Surrogate-model predictions

orthorhombic LaGaO3(100)/rhombohedral MgTiO3(01-12) stack by ML-r²SCAN+rVV10 → interface separation energy 1.21 J/m^2
ZnAl2O4(001)/Ce(111) interface by ML-r²SCAN+rVV10 (remark: this method failed a lab check: a work of adhesion's change between two substrates) → work of interfacial separation per unit area 1.9 J/m^2
trigonal SrZn2P2(0001)/tetragonal Sr4As2O(001) stack by ML-r²SCAN+rVV10 → interface separation energy 1.13 J/m^2
Fm-3m TaN(100) on Fddd RuGa2(111) by ML-r²SCAN+rVV10 (remark: this method failed a lab check: work of separation) → interface separation energy 1.82 J/m^2
fluorite-type PrH2(110)/β′-TaRu(110) stack by ML-r²SCAN+rVV10 → interface separation energy 2.48 J/m^2
Si2N2O(010)/V(110) interface by ML-r²SCAN+rVV10 (remark: this method failed its lab check) → work of interfacial separation per unit area 3.14 J/m^2
Fd-3m LaNi2(100) on Pm-3m TiRu(111) by ML-r²SCAN+rVV10 → interface separation energy 3.68 J/m^2
hexagonal Ti(10-11)/bcc Na(111) stack by ML-r²SCAN+rVV10 → interface separation energy 1.22 J/m^2
orthorhombic BaPd(010)/CsCl-type NdCd(100) stack by ML-r²SCAN+rVV10 → interface separation energy 1.22 J/m^2
tetragonal Ba3SiO5(112)/hexagonal NaO(10-10) stack by ML-r²SCAN+rVV10 → interface separation energy 0.95 J/m^2
cubic RhSi(110)/tetragonal TaP(103) stack by ML-r²SCAN+rVV10 → interface separation energy 2.08 J/m^2
Pnma NiSi(001) on Fm-3m MgS(100) by ML-r²SCAN+rVV10 (remark: this method failed a lab check: work of separation) → interface separation energy 0.69 J/m^2
monoclinic TaTe2(20-1)/bcc W(100) stack by ML-r²SCAN+rVV10 → interface separation energy 2.16 J/m^2
Fm-3m Au(110) on P42/mnm V8N(110) by ML-r²SCAN+rVV10 → interface separation energy 4.37 J/m^2
Pm-3m ScPt3(111) on Fm-3m Al(110) by ML-r²SCAN+rVV10 → interface separation energy 3.49 J/m^2
fcc Rh(100)/TaN(10-10) (P-62m) stack by ML-r²SCAN+rVV10 → interface separation energy 4.68 J/m^2
R-3m CaGa2As2(11-20) on F-43m AlAs(110) by ML-r²SCAN+rVV10 → interface separation energy 0.93 J/m^2
hexagonal Ta2AlC(0001)/tetragonal Ga2Te5(121) stack by ML-r²SCAN+rVV10 (remark: this method failed a lab check: work of separation) → interface separation energy 3.07 J/m^2
D03 Fe3Al(100)/hexagonal Pt2Si3(10-10) stack by ML-r²SCAN+rVV10 → interface separation energy 3.59 J/m^2
P42/mnm RuO2(110) on Pm-3m TiTc(110) by ML-r²SCAN+rVV10 → interface separation energy 4.53 J/m^2
fcc Al(110)/orthorhombic Sr3GeO(100) stack by ML-r²SCAN+rVV10 (remark: this method failed a lab check: work of separation) → interface separation energy 1.43 J/m^2
Ti-terminated CaTiO3(010)/Zr(0001) interface by ML-r²SCAN+rVV10 (remark: this method failed a lab check: a work of adhesion's change between two substrates) → work of interfacial separation per unit area 2.85 J/m^2
hexagonal NiSb(10-10)/cubic ZrRu(110) stack by ML-r²SCAN+rVV10 → interface separation energy 2.68 J/m^2
cubic RuSi(100)/rhombohedral ZnCO3(10-14) stack by ML-r²SCAN+rVV10 → interface separation energy 0.66 J/m^2
cubic ZrIr3(100)/fcc Pd(100) stack by ML-r²SCAN+rVV10 → interface separation energy 5.61 J/m^2
hexagonal Mg(0001)/perovskite GdGaO3(001) stack by ML-r²SCAN+rVV10 (remark: this method failed a lab check: work of separation) → interface separation energy 1.37 J/m^2
RhSi(110)/Au(111) interface by ML-r²SCAN+rVV10 (remark: this method has passed no lab check, and failed one on pairs that react) → work of interfacial separation per unit area 2.5 J/m^2
monoclinic Pd7Se2(10-1)/Heusler Co2FeSi(100) stack by ML-r²SCAN+rVV10 → interface separation energy 3.56 J/m^2
rock-salt ThSe(100)/fcc Pd(100) stack by ML-r²SCAN+rVV10 → interface separation energy 3.58 J/m^2
cubic LaCd(100)/cubic LaNi2(100) stack by ML-r²SCAN+rVV10 → interface separation energy 2.27 J/m^2
hexagonal LaGa2(10-11)/WC-type MoP(0001) stack by ML-r²SCAN+rVV10 → interface separation energy 3.38 J/m^2
R-3m RbTbSe2(10-14) on Pnma LaLuO3(111) by ML-r²SCAN+rVV10 → interface separation energy 0.99 J/m^2